To the reader: each result here is what a machine-learned model estimates the named functional would give, not a calculation or measurement. Some random noise has been added.

Note on interstitial Li at the interface of Zr5Si3 on Ge(110) (remark: an idealized interface): solute segregation energy (energy with the dopant at its preferred interface site less that with it in the semiconductor) with ML-predicted r2SCAN is -0.9 eV.
Going by ML-predicted HSE06, the capture energy (drop in energy on adding one neutral interstitial to the neutral cluster) for a single F interstitial held at a vacancy whose nearest neighbours include two In in germanium should be about 2.0 eV.
Note that the ML-predicted HSE06 neutral binding energy (referenced to the two isolated neutral defects, positive if pairing is favoured) for the F interstitial paired with Si on the O sublattice at nearest-neighbour distance in CeO2 is -0.20 eV.
We consider a defect pair in GaP with one Al atom in place of a host Ga atom next to substitutional Hf on the Ga site, for which the ML-predicted HSE06 binding energy (drop in energy from two distant neutral defects to one neutral pair) is 0.41 eV.
Method: ML-predicted r2SCAN; property: interface segregation energy (referenced to the dopant inside the semiconductor, negative if the best interface site attracts it); structure: the N-on-Si substitution at the SiGe(001) face beneath a layer of LaGe (relaxed from COD 7222537) (remark: an idealized interface); value: -2.1 eV.
The ML-predicted r2SCAN value of the interfacial segregation energy (energy at the preferred interface site, taking the semiconductor interior as zero) for TiAl on Si(111) with interstitial O at the interface (remark: an idealized interface) is -1.0 eV.
[ML-predicted r2SCAN] The best-site segregation energy for an interface between amorphous Y0.8Ta0.2O1.7 and SiGe3(001) containing one Te atom in place of a host Si atom (remark: an idealized interface; a learned potential made the glass) is about -1.31 eV.
Question: For Be on the Ge sublattice at the interface that Ge(110) forms with ErAs (rock salt) (remark: an idealized interface), what is the dopant segregation energy (best interface site relative to the semiconductor interior, negative if the interface is preferred) in ML-predicted r2SCAN? Answer: -1.5 eV.
